ML estimates for possibly hypothetical materials (not simulated directly):

[ML-r²SCAN] Ca3Ir on amorphous SiO2 (remark: a learned potential made the glass): unrelaxed W_sep = 2.44 J/m²
[ML-HSE06+SOC] GaAs0.5Sb0.5/In0.0625Al0.9375As on GaSb(001) (remark: this method failed a lab check): ΔEv (first layer relative to the second layer) = 0.65 eV